ML estimates for real and hypothetical materials:

ML-r2SCAN+U+rVV10 and HSE06 predicts that Co2 K2 O5 (Pnma) has an electronic permittivity of 3.8. ML-r2SCAN and r2SCAN+rVV10 gives Cd3 Hg2 Se5 (Cmc21) an electronic permittivity of 8. ML-DFT-HSE06 gives uranium pentoxide (U2O5) (Pbam) an electronic permittivity of 4.7. ML-DFT-r2SCAN gives Cl1 O2 Sb1 (Cc) an electronic permittivity of 4.0. ML-DFT-HSE06 gives Gd1 Mg1 N1 O5 (Cm) an electronic permittivity of 2.9. ML-DFT-HSE06 predicts that P4 Si1 Sn1 Zn2 (I-4) has an electronic permittivity of 9. ML-DFT-r2SCAN gives Li1 P2 Se6 V1 (C2) an electronic permittivity by r2SCAN of 7.9. ML-DFT-r2SCAN gives strontium orthogermanate (Sr2GeO4) (Fddd) an electronic permittivity of 3.0.